Within ML-HSE06, a boron interstitial in tetragonal CaB2Te4 (P4/nbm) (remark: further charges may be stable) is found to have a transition level above valence band (+1/0) of 1.06 eV.

Zirconium on the yttrium site in cubic Y3Au3Sb4 (I-43d) was studied in ML-HSE06 (remark: further charges may be stable), where its transition level above valence band (+1/0) equals 0.94 eV.

Within ML-HSE06, an arsenic interstitial in tetragonal ordered Hg0.5Zn0.5As (P42/m) (remark: further charges may be stable) is found to have a transition level above valence band (+1/0) of 0.52 eV.

Within ML-HSE06, oxygen on the nitrogen site in tetragonal Li8N2Te (I41md) (remark: further charges may be stable) is found to have a transition level above valence band (+1/0) of 3.05 eV.

Within ML-HSE06, iron on the sodium site in trigonal NaGa3SnP4 (P3m1) (remark: further charges may be stable) is found to have a transition level above valence band (+1/0) of 0.50 eV.

Within ML-HSE06, a carbon-site vacancy in monoclinic C11H14N2O4 (P21) (remark: further charges may be stable) is found to have a transition level above valence band (+1/0) of 0.28 eV.

Interstitial N in Al2InGaN4 (C2) was studied in ML-r²SCAN with HSE06 band edges (remark: further charges may be stable), where its transition level above valence band (+1/0) equals 1.99 eV.

Within ML-r²SCAN with HSE06 band edges, a germanium interstitial in monoclinic TiGe3O8 (P21/c) (remark: further charges may be stable) is found to have a transition level above valence band (+1/0) of 3.53 eV.

Within ML-r²SCAN with HSE06 band edges, antisite nitrogen on the hydrogen sublattice in triclinic C19H12BrN3O2 (P-1) (remark: further charges may be stable) is found to have a transition level above valence band (+1/0) of 0.31 eV.

Within ML-r²SCAN+rVV10 with HSE06 band edges, a germanium-site vacancy in monoclinic KMg14Ge17As21P10 (C2) (remark: further charges may be stable) is found to have a transition level above valence band (+1/0) of 0.23 eV.

Al on Zn's site in Ag2ZnIn2S5 (Cm) was studied in ML-DD-RSH-CAM (remark: further charges may be stable), where its transition level above valence band (+1/0) equals 1.62 eV.

An oxygen-site vacancy in trigonal SrBiSbO6 (P-31c) was studied in ML-HSE06 (remark: further charges may be stable), where its transition level above valence band (+1/0) equals 1.95 eV.

Within ML-HSE06, silicon on the nitrogen site in chalcopyrite BeGeN2 (remark: further charges may be stable) is found to have a transition level above valence band (+1/0) of 1.98 eV.

Within ML-r²SCAN with HSE06 band edges, sulfur on the phosphorus site in tetragonal BaGe2P2 (P42mc) (remark: further charges may be stable) is found to have a transition level above valence band (+1/0) of 1.19 eV.

Within ML-HSE06, sodium on the potassium site in tetragonal potassium gallium hydride (KGaH4) (P42/nmc) (remark: further charges may be stable) is found to have a transition level above valence band (+1/0) of 1.03 eV.

Sulfur on the fluorine site in monoclinic hafnium(IV) fluoride (HfF4) (P21/c) was studied in ML-r²SCAN with HSE06 band edges (remark: further charges may be stable), where its transition level above valence band (+1/0) equals 3.71 eV.